Estimates for ideal, clean interfaces

{"compound": "P4132 Mo3Al2C(100) on Pm-3m AuZn(100)", "method": "surrogate r2SCAN+rVV10", "work per unit area to separate the interface into two free surfaces [J/m2]": 3.3}
{"compound": "P21/m MoTe2(001) on P4/nmm ZrS(001)", "method": "surrogate r2SCAN+rVV10", "work per unit area to separate the interface into two free surfaces [J/m2]": 0.5}
{"compound": "P6/mmm VB2(10-11) on P-62m SrP(10-10)", "method": "surrogate r2SCAN+rVV10", "remark": "this method failed a lab check: work of separation", "work per unit area to separate the interface into two free surfaces [J/m2]": 2.1}
{"compound": "P6/mmm YSi2(10-10) on P-6m2 ZrTe(10-10)", "method": "surrogate r2SCAN+rVV10", "work per unit area to separate the interface into two free surfaces [J/m2]": 0.8}